Surrogate-model predictions for possibly hypothetical materials.

formula, space group, theory, estimated onset above band gap [eV]
CsCa2(HPO4)(PO4), No. 216, ML-r²SCAN shifted to the HSE06 gap, 0.77
Ra2SeAmO6, P-1, ML-r²SCAN shifted to the HSE06 gap, 0.15
AsBTe, No. 14, ML-r²SCAN shifted to the HSE06 gap, 0.41
Tl3TeCl7, No. 156, ML-r²SCAN+rVV10 shifted to the HSE06 gap, 0.17